Surrogate-model predictions for materials that may not exist

When AlCu₄Ni (space group #174) is calculated with ML-DFT (r2SCAN), the hyperbolic spectral bandwidth Δ(ħω) is 0.000 eV. When BaGa₄Pd₄ (space group #87) is calculated with ML-DFT (r2SCAN), the hyperbolic spectral bandwidth Δ(ħω) is 0.000 eV.